Properties predicted by machine learning for possibly hypothetical materials.

[ML-r2SCAN+rVV10] Ta2WTe4S2 (R3m): estimated E_gap = 0.00 eV
[ML-DFT-r2SCAN] Rh5Si (R32): estimated E_gap = 0.00 eV
[ML-DFT-PBEsol] Pt3Ni2Ti4 (Cmmm): estimated E_gap = 0.00 eV
[ML-DFT-r2SCAN] Pd12Ag12Cu15Mg (Im-3): estimated E_gap = 0.00 eV
[ML-DFT-r2SCAN] Co2SrO4 (I4_1/a): estimated E_gap = 0.68 eV
[ML-r2SCAN+rVV10] UAc2Cs2Se6 (C2/m): estimated E_gap = 0.95 eV
[ML-r2SCAN+D4] K3I2Br (P-3m1): estimated E_gap = 4.45 eV
[ML-r2SCANh] ZrSc2MgO6 (R3): estimated E_gap = 6.01 eV